Please note that all values here are machine-learned estimates of the indicated method's results, not actual calculations or measurements. Some random noise has been added.

The ML-r2SCAN number for the interface segregation energy of Zn substituting for Ge at the boundary between Ge(110) and a film of In (remark: an idealized interface) is -0.37 eV.
The short answer is that the ML-r2SCAN segregation energy (energy change on moving the dopant from inside the semiconductor to its most stable interface site) for the O_i defect at the buried interface of Pd (fcc)-covered Si(110) (remark: an idealized interface) is -0.1 eV.
Result for Sn occupying one Si site located at the Si(001)/amorphous Sc0.8Y0.2O1.5 boundary (remark: an idealized interface; a learned potential made the glass), ML-r2SCAN level, segregation energy (energy change on moving the dopant from inside the semiconductor to its most stable interface site): about 0.08 eV.
For one Ga atom in place of a host Si atom at the boundary between Si(110) and a film of VGe2 (remark: an idealized interface), the ML-r2SCAN interfacial segregation energy (energy at the preferred interface site, taking the semiconductor interior as zero) is -0.7 eV.
